Machine-learning estimates, not calculations

I4/mmm SrGa4(112) on P-3m1 SrMg2N2(0001) / ML-estimated r2SCAN+rVV10 (remark: this method failed a lab check: work of separation) / work of separation 1.02 J/m²
Nb3Au(110) grown on BiO2(100) / ML-estimated r2SCAN+rVV10 (remark: this method failed a lab check: work of separation) / work of separation 4.02 J/m²
AuSn4(001) grown on CdCl2(0001) / ML-estimated r2SCAN+rVV10 (remark: this method failed a lab check: work of separation) / work of separation 0.23 J/m²
Pm-3m LaPb3(110) on R3m NiS(02-21) / ML-estimated r2SCAN+rVV10 / work of separation 1.87 J/m²
P-3m1 ZrSe2(0001) on R-3m Al4C3(0001) / ML-estimated r2SCAN+rVV10 / work of separation 0.41 J/m²
ZrTe(10-11) grown on NiSb(0001) / ML-estimated r2SCAN+rVV10 / work of separation 3.06 J/m²
R-3m RbHoSe2(10-11) on R-3m MgCN2(01-12) / ML-estimated r2SCAN+rVV10 / work of separation 0.3 J/m²
YH2(111) grown on BP(110) / ML-estimated r2SCAN+rVV10 (remark: this method failed a lab check: work of separation) / work of separation 1.88 J/m²
Ca(110) grown on NbC(100) / ML-estimated r2SCAN+rVV10 / work of separation 1.33 J/m²
P-3m1 CaZn2As2(0001) on Pnma GeS(001) / ML-estimated r2SCAN+rVV10 / work of separation 0.4 J/m²
SnSe(010) (Cmcm) grown on CaS(100) / ML-estimated r2SCAN+rVV10 / work of separation 0.41 J/m²
CuAl2(101) grown on Bi(0001) / ML-estimated r2SCAN+rVV10 / work of separation 0.79 J/m²
Sb2Se3(100) grown on perovskite CaSnO3(001) / ML-estimated r2SCAN+rVV10 / work of separation 0.65 J/m²
TiAl(101) grown on MgF2(100) / ML-estimated r2SCAN+rVV10 (remark: this method failed a lab check: work of separation) / work of separation 0.5 J/m²
Y2Ti2O7(110) grown on InP(110) / ML-estimated r2SCAN+rVV10 / work of separation 0.6 J/m²
Nb5Se4(110) grown on SrPd5(10-10) / ML-estimated r2SCAN+rVV10 / work of separation 2.24 J/m²
NbRh3(100) grown on YMg(110) / ML-estimated r2SCAN+rVV10 / work of separation 3.98 J/m²
Pm-3m ScAl3(100) on Fm-3m MgO(100) / ML-estimated r2SCAN+rVV10 (remark: this method failed a lab check: work of separation) / work of separation 1.03 J/m²
NiSb(0001) grown on TbN(100) / ML-estimated r2SCAN+rVV10 (remark: this method failed a lab check: work of separation) / work of separation 2.26 J/m²
Zr5Al3C(10-10) grown on ScVO4(101) / ML-estimated r2SCAN+rVV10 (remark: this method failed a lab check: work of separation) / work of separation 1.86 J/m²
Mo2C(010) grown on TiSi(210) / ML-estimated r2SCAN+rVV10 / work of separation 4.12 J/m²
bcc W(110) grown on BaS(100) / ML-estimated r2SCAN+rVV10 (remark: this method failed a lab check: work of separation) / work of separation 1.19 J/m²
Bi(0001) grown on PtAl(111) / ML-estimated r2SCAN+rVV10 / work of separation 1.53 J/m²
tetragonal ZrO2(101) grown on MgO2H2(0001) / ML-estimated r2SCAN+rVV10 / work of separation 0.52 J/m²
TmAu(110) grown on Ca2Ge(100) / ML-estimated r2SCAN+rVV10 (remark: this method failed a lab check: work of separation) / work of separation 1.26 J/m²
IrSi(101) grown on LaP(100) / ML-estimated r2SCAN+rVV10 (remark: this method failed a lab check: work of separation) / work of separation 1.83 J/m²
PtSb(10-11) grown on ZrAl3(001) / ML-estimated r2SCAN+rVV10 / work of separation 3.44 J/m²
SrHCl(001) grown on LiI(100) / ML-estimated r2SCAN+rVV10 / work of separation 0.59 J/m²
Mo(110)/TiAl-ended Ti3AlN(001) / ML-estimated r2SCAN+rVV10 (remark: this method has passed no lab check, and failed one on pairs that react) / work of separation 3.92 J/m²
Ta3N5(001) grown on Ba3SiO5(110) / ML-estimated r2SCAN+rVV10 / work of separation 2.21 J/m²
LaCuO3(11-20) grown on Ti(0001) / ML-estimated r2SCAN+rVV10 / work of separation 7.5 J/m²
Hf(0001)/Ta2O5(111) / ML-estimated r2SCAN+rVV10 (remark: this method failed a lab check: a work of adhesion's change between two substrates) / work of separation 2.77 J/m²